Estimates, from a fitted model

# ML-estimated lattice constant a [Å]; ML-estimated thermal conductivity [W m⁻¹ K⁻¹]
LaSiIn2Ru2 (P4/mmm): 5.250 10.7
GeCo3N (Pm-3m): 3.884 9.1
La-Y-Al compound La3YAl2 (P-3m1): 5.625 5.6
Tb2Si3Ni (P6/mmm): 4.455 16.0
cesium yttrium aluminum fluoride CsYAlF6 (P6322): 8.42 1.55
SmSi2Pd2 (I4/mmm): 4.168 30.0
BaPr0.97Cr0.03FeCuO5.15 (P4/mmm): 3.910 3.99
Na9SbTe6 (I4/m): 11.32 0.67
Be33La4Pt16 (I-43d): 8.66 17.8
Tb-Y compound Tb0.2Y0.8 (Fm-3m): 4.903 9.9
NbFe2PO8 (P42/mnm): 5.988 3.97
Se24SbI3 (R3m): 12.04 0.62
Te0.8La0.2O1.9 (Fm-3m): 9.61 1.27
NaCd13 (Fm-3c): 11.58 40.0
neodymium cadmium phosphide NdCdP (P63/mmc): 4.381 2.51
Ta5As4Pd4 (I4/m): 9.32 3.94
Ce-Cu-Pb compound Ce2Cu2Pb (P4/mbm): 7.65 7.8
calcium iron rhodium silicide CaFe0.77Rh1.23Si2 (I4/mmm): 4.107 17.4
Pd-Ag-Au-Sn compound Pd3.012Ag0.0211Au0.0469Sn0.92 (Pm-3m): 3.991 17.7
Cs3Sb2Br7.01I1.99 (P-3m1): 7.67 0.288
CeCo1.4175Ir0.4252Pt0.0473As2 (I4/mmm): 4.402 2.76
sodium lanthanum chloride NaLaCl4 (P-6): 7.95 1.28
Er-Ir-Sn compound ErIrSn (P-62m): 7.53 10.4
La0.99Bi0.01Co1.91As2 (I4/mmm): 4.013 11.1